Compound, Symmetry, System, Functional, Formation energy [eV]
cubic Cu8TeS5, "F-43m, no. 216", "neutral sulfur vacancy, in the sulfur-rich limit", ML-r2SCAN, 1.7
tetragonal SnSe2, "I-42d, no. 122", "neutral selenium vacancy, in the selenium-rich limit", ML-r²SCAN+rVV10, 1.2
A15 Ti3Pt, -, "neutral platinum vacancy, in the platinum-rich limit", ML-r2SCAN, 5.6
tetragonal CaCu2P2, "I4/mmm, no. 139", "neutral copper vacancy, in the copper-rich limit", ML-r2SCAN, 0.1
cubic BaCaN, "F-43m, no. 216", "neutral nitrogen vacancy, in the nitrogen-rich limit", ML-r2SCAN, 2.4
monoclinic TlBi4Ga7S18, "Pm, no. 6", "neutral sulfur vacancy, in the sulfur-rich limit", ML-HSE06+D3, 0.8
scheelite-type KReO4, -, "neutral rhenium vacancy, in the rhenium-rich limit", ML-r2SCAN, 10.3
monoclinic LiDyO2, "P21/c, no. 14", "neutral oxygen vacancy, in the oxygen-rich limit", ML-r2SCAN, 7.0